Surrogate-model predictions

## Im-3m V (100)/Pnma Pt₂Ge₃ (100) junction
ML-r2SCAN+rVV10 results
ideal work of separation: 4.08 J/m2

## R-3 Mo₃Te₄ (10-11)/P6₃/mmc Tc (10-11) junction
ML-r2SCAN+rVV10 results
ideal work of separation: 2.36 J/m2

## Pm-3m TiRu (110)/Pbcn V₂C (110) junction
ML-r2SCAN+rVV10 results
ideal work of separation: 4.55 J/m2

## Pnma IrGe (101)/P6/mmm LaCu₂ (10-11) junction
ML-r2SCAN+rVV10 results
ideal work of separation: 2.84 J/m2

## Fd-3m LaRh₂ (111)/P6/mmm ZrB₂ (0001) junction
ML-r2SCAN+rVV10 results
ideal work of separation: 4.61 J/m2

## Pm-3m LaPd₃ (100)/P2₁/c NdSe₂ (100) junction
ML-r2SCAN+rVV10 results
remark: this method failed a lab check: work of separation
ideal work of separation: 1.99 J/m2

## Pm-3m NdZn (110)/Fm-3m PbTe (110) junction
ML-r2SCAN+rVV10 results
remark: this method failed a lab check: work of separation
ideal work of separation: 1.39 J/m2

## Im-3m Ta (100)/I4/mmm In (110) junction
ML-r2SCAN+rVV10 results
ideal work of separation: 3.02 J/m2

## Cd (0001)–PdCoO₂ (01−12) interface
ML-r2SCAN+rVV10 results
remark: this method has passed no lab check, and failed one on pairs that react
ideal work of separation: 1.28 J/m2

## Fm-3m La (100)/I-42d CuAlS₂ (101) junction
ML-r2SCAN+rVV10 results
remark: this method failed a lab check: work of separation
ideal work of separation: 1.78 J/m2

## Fm-3m Pd (111)/R-3m KDyS₂ (10-14) junction
ML-r2SCAN+rVV10 results
remark: this method failed a lab check: work of separation
ideal work of separation: 1.5 J/m2

## Ibam SiSe₂ (110)/Fm-3m BaO (100) junction
ML-r2SCAN+rVV10 results
ideal work of separation: 0.26 J/m2

## P6₃/mmc Hf (10-11)/I4/mcm Mo₅Ge₃ (101) junction
ML-r2SCAN+rVV10 results
ideal work of separation: 4.21 J/m2

## P6/mmm LaGa₂ (0001)/P6₃/mmc Ti₂GaN (0001) junction
ML-r2SCAN+rVV10 results
ideal work of separation: 3.55 J/m2

## Pbam Y₄C₅ (110)/I4/mmm SrGa₄ (101) junction
ML-r2SCAN+rVV10 results
ideal work of separation: 1.59 J/m2

## P6₃/mmc Ti₂InN (0001)/Pm-3m ScF₃ (110) junction
ML-r2SCAN+rVV10 results
remark: this method failed a lab check: work of separation
ideal work of separation: 1.2 J/m2